Surrogate-model predictions

compound & method & remark & work of separation [J/m²] \\
\hline
P-3m1 Cs2PtC2(11-20) on P4/ncc Sr3SiO5(110) & surrogate r2SCAN+rVV10 & - & 0.9 \\
Li (110) bonded to Mo₂B (101) & surrogate r2SCAN+rVV10 & this method has passed no lab check, and failed one on pairs that react & 2.3 \\
orthorhombic TiGe₂ (111)/cubic FeRh (100) junction & surrogate r2SCAN+rVV10 & - & 3 \\
tetragonal TiGa₃ (001)/hexagonal Ti₅Si₃ (0001) junction & surrogate r2SCAN+rVV10 & - & 3.1 \\
Ca (001) bonded to AlN (10−10) & surrogate r2SCAN+rVV10 & this method failed its lab check & 1.7 \\
cubic Cs₂ZrCl₆ (111)/hexagonal BN (0001) junction & surrogate r2SCAN+rVV10 & - & 0.3 \\
cubic YH₂ (111)/tetragonal Ti₂N (210) junction & surrogate r2SCAN+rVV10 & - & 1.8 \\
cubic InTe (111)/cubic MgAu (111) junction & surrogate r2SCAN+rVV10 & - & 1.3 \\
cubic V₃Sb (110)/tetragonal LaOF (100) junction & surrogate r2SCAN+rVV10 & this method failed a lab check: work of separation & 2.1 \\
Cd (0001) bonded to TiSi (001) & surrogate r2SCAN+rVV10 & this method has passed no lab check, and failed one on pairs that react & 1.6 \\
cubic Au (111)/rhombohedral RbSmSe₂ (0001) junction & surrogate r2SCAN+rVV10 & this method failed a lab check: work of separation & 0.4 \\
orthorhombic Co₂Si (001)/cubic YbHg (100) junction & surrogate r2SCAN+rVV10 & - & 3.2 \\